formula & symmetry & case & functional & remark & result \\
\hline
Sr6P2N (100) surface & P21/c, #14 & - & an ML model of the study of adsorption in HSE06+D4 (starting from r²SCAN+rVV10's structures) & - & CO adsorption energy (HSE06+D4) -1.60 eV \\
Nb2IrPd & P4/mmm & - & ML-DFT-r2SCAN & - & plasma energy 6.82 eV \\
crystalline Mo3Ni on amorphous HfO2 with 4.5 O/nm² between them & - & - & ML-DFT-r2SCAN & a learned potential made the glass & W_sep (unrelaxed) 2.82 J/m2 \\
Zn3P2S8 & P-4n2, #118 & - & ML-r²SCAN+rVV10 & - & modulus of rigidity (G) 22.5 GPa \\
P4/mmm NbIr(110) on P21/c ZnAs2(100) & - & - & ML-r²SCAN+rVV10 & this method failed a lab check & interface separation energy 2.49 J/m2 \\
La5YSb6 & C2/m & - & ML-r²SCAN+rVV10 & - & estimated band gap 0.00 eV \\
Ta3N5(011) with a Tl(0001) overlayer & - & - & ML-r²SCAN+rVV10 & this method failed a lab check & work of interfacial separation per unit area 0.68 J/m2 \\
NaAgPuS3 & P21/m & - & ML-DFT-r2SCAN & - & static εr 16.9 \\
ordered Sr0.8Ca0.2Te & I4/mmm, #139 & - & ML-r²SCAN+rVV10 & without LO-TO splitting & highest optical phonon frequency at Γ 173 cm^-1 \\
molybdenum telluride (Mo3Te5) & Cm, #8 & (010) surface plane & ML-r²SCAN+rVV10 & - & surface energy per unit area 0.93 J/m2 \\
Na3MoO4F & Pnma, #62 & - & ML-DFT-HSE06 & - & E_form -2.23 eV per atom \\
non-crystalline As5Te46S49 & - & - & ML-r²SCAN+rVV10 & a learned potential made the glass & density 4.23 g/cm³ \\
diamond-structured C(110) with a Fe(110) overlayer & - & - & ML-r²SCAN+rVV10 with HSE06 band edges & - & n-type barrier height 4.03 eV \\
lead tin telluride (PbSnTe2) & R-3m, #166 & lead vacancy (V_Pb) & ML-DFT-HSE06 & further charges may be stable & acceptor ionization energy (0/1-) 0.00 eV \\
TiTe2Se2 & R-3m, #166 & - & ML-r²SCAN+rVV10 & - & E_form -0.67 eV per atom \\
VTe2–1L WSe2 interface & - & - & ML-r²SCAN+rVV10 & - & Wad (unrelaxed) 0.29 J/m2 \\
non-crystalline (SiO2)0.765(Ta2O5)0.16(Sc2O3)0.074 & - & - & an ML model of a learned potential & - & density 3.64 g/cm³ \\
Ga4Ti5Au & P4/mmm & - & ML-DFT-r2SCAN & - & modulus of rigidity (G) 71 GPa \\
Na2ZnAsS4 & Pmn21, #31 & migration of the sodium vacancy, ion charge: 1, path: the easiest & ML-HSE06 on a learned potential's paths & - & diffusion barrier 0.42 eV \\
Zr3SiC2 (20-21) surface & P63/mmc, #194 & - & ML-DFT-r2SCAN & - & work function 3.42 eV \\
NbN(100)–1L WSi2N4 interface & - & - & ML-r²SCAN+rVV10 & - & Wad (unrelaxed) 0.57 J/m2 \\
hafnium sulfide (Hf3S) & R-3, #148 & (2-1-13) surface plane & ML-DFT-r2SCAN & - & work function 3.74 eV \\
Sr-Ir-Zn compound Sr2IrZn7 & P-4m2, #115 & - & ML-DFT-r2SCAN & - & E_form -0.25 eV per atom \\
Cs3Mg10Ta8Fe3Mo3O45 & R-3 & - & ML-DFT-HSE06 & - & estimated band gap 3.50 eV \\